| Crystal | Symmetry | Method | Result |
|---|---|---|---|
| Nb3Pa3H3Se8Cl22 | P2/c, No. 13 | ML-r²SCAN | optical dielectric constant calculated with r2SCAN 4.2 |
| BaBrF (barium fluorobromide) | P4/nmm, No. 129 | ML-r²SCAN | ion-clamped dielectric constant 3.1 |
| SnBeNa2As2 | P3m1, No. 156 | ML-r²SCANh | ion-clamped dielectric constant 9 |
| SbGa3O6 | R3 | ML-PBE0 | ion-clamped dielectric constant 4.0 |
| RbIn3Cr2O14H6 | R-3m, No. 166 | ML-HSE06 | ion-clamped dielectric constant 3.0 |
| Hg3CaTe4 | I-42m, No. 121 | ML-r²SCAN | optical dielectric constant calculated with r2SCAN 10 |
| Cu9GeV3Se12 | Cmm2, No. 35 | ML-B3LYP | ion-clamped dielectric constant 7.7 |
| NiK2TeO6 | P-3m1, No. 164 | ML-HSE06 | ion-clamped dielectric constant 3.5 |
| TaRbTe5 | P2_1/c, No. 14 | ML-r²SCANh | ion-clamped dielectric constant 9 |
| Nb3F8 | P2_1/c, No. 14 | ML-r²SCAN+rVV10 and HSE06 | ion-clamped dielectric constant 3.9 |
| Hg2Zn3MgO6 | P-1, No. 2 | ML-HSE06 | ion-clamped dielectric constant 4.2 |
| TiSn4O10 | P63 | ML-HSE06 | ion-clamped dielectric constant 4.3 |
| LiAg47SbRhS26 | Cm | ML-r²SCAN | optical dielectric constant calculated with r2SCAN 9 |
| Cd2Zn3O5 | Cmc21 | ML-r²SCAN | optical dielectric constant calculated with r2SCAN 5.3 |
| LiLuTi2O6 | Pnma | ML-HSE06 | ion-clamped dielectric constant 4.8 |
| ThSrP2 | I4_1/amd, No. 141 | ML-r²SCAN | ion-clamped dielectric constant 11 |
| Hf5Ba6S16 | I4/mmm, No. 139 | ML-r²SCAN and r²SCAN+rVV10 | ion-clamped dielectric constant 7.2 |
| U2TeIrO10 | I4mm, No. 107 | ML-r²SCAN | ion-clamped dielectric constant 6.7 |
| Co5Sc3O12 | Ia-3d, No. 230 | ML-r²SCAN | optical dielectric constant calculated with r2SCAN 6.5 |
| GaScSrSiO6 | P2_1/c, No. 14 | ML-r²SCAN | ion-clamped dielectric constant 3.3 |
| Ga3Cr2ZnF17 | P2_1, No. 4 | ML-HSE06 | ion-clamped dielectric constant 2.3 |
| FeS2O8 | R3, No. 146 | ML-r²SCAN+U and HSE06 | ion-clamped dielectric constant 4.5 |
| NbPb3RbO9 | C2, No. 5 | ML-r²SCAN | ion-clamped dielectric constant 4.9 |
| C2H6CsNO4S2 | P2_1/c, No. 14 | ML-r²SCAN and r²SCAN+rVV10 | ion-clamped dielectric constant 2.4 |
| In2Sr3O6 | I4/mmm, No. 139 | ML-r²SCANh | ion-clamped dielectric constant 3.7 |
| CrSn7O16 | C2 | ML-r²SCAN | ion-clamped dielectric constant 4.9 |
| AlAcO3 | Pcca, No. 54 | ML-HSE06 | ion-clamped dielectric constant 3.3 |
| Ca4(HfN2)N2 | Pnma | ML-r²SCAN | ion-clamped dielectric constant 5.4 |
| Ba(OH)Br (barium hydroxybromide) | Pnma, No. 62 | ML-r²SCAN | ion-clamped dielectric constant 3.0 |
| Sr8Sn2P5H3O21 | P-1 | ML-r²SCANh | ion-clamped dielectric constant 3.1 |
| K2EuGeS4 | Imm2 | ML-r²SCAN and HSE06 | ion-clamped dielectric constant 4.0 |
| Cs2W3O8F4 | C2 | ML-r²SCAN and HSE06 | ion-clamped dielectric constant 3.1 |